# Approximate values from a learned model for known or invented materials (not simulated directly)

Task: estimate the ML-r²SCAN result for Ti2GeN in No. 160.
Answer: free-carrier plasma frequency 5.12 eV

Task: estimate the ML-r2SCAN+U result for TiMn3CrGa6O18 in No. 113.
Answer: compression modulus 211 GPa

Q: What does ML-r2SCAN+rVV10 give for KAgBeCl4 in P21/m?
A: The modulus of elasticity in shear is 8.7 GPa.

Task: estimate the ML-r²SCAN result for ErNi4Sb in No. 216.
Answer: ρ(300 K) 72 micro-ohm cm

Task: estimate the ML-HSE06+SOC result for a gallium antimonide/InGaP (In fraction 0.25) heterostructure, (001) orientation, at the in-plane lattice constant of GaAs (remark: this method failed a lab check).
Answer: conduction band offset ΔEc (positive if lower in GaSb) 0.10 eV

Q: What does ML-r2SCAN+rVV10 with HSE06 band edges give for orthorhombic silicon diselenide (110) on a cubic gallium arsenide (110) substrate?
A: The valence band offset ΔEv (positive if lower in GaAs) is -1.32 eV.

Q: What does ML-HSE give for Rb2VO2F3 (100) in No. 62 (from the bulk band edges)?
A: The valence band maximum below the vacuum level is 6.94 eV.

Q: What does ML-r2SCAN+rVV10 with HSE06 band edges give for single-layer tin monosulfide supported on antimony (01-12) (remark: this method failed a lab check)?
A: The ΦBn is 1.06 eV.